Surrogate-model predictions

According to ML-r2SCAN+rVV10, Zr(0001) on a Si-terminated FeSi-type CoSi(111) substrate (remark: this method has passed no lab check, and failed one on pairs that react) has a work of interfacial separation per unit area of 4.66 J/m².